ML estimates:

Formula	Symmetry	Method	Result
rubidium yttrium actinium sulfide (Rb2YAcS4)	P2/m, no. 10	ML-r2SCAN+rVV10	estimated band gap 2.8 eV
Th3P4-type La3Se4	-	ML-r2SCAN, quasi-harmonic to first order	mean linear thermal expansion at 300 K by r2SCAN 17 10⁻⁶/K
Rb8Te4BrCl7F16	I4/mmm, no. 139	ML-r2SCAN+rVV10	mean electron mass 1.4 electron masses
LaPdAl2	R-3m	ML-r²SCAN	energy of formation -0.7 eV per atom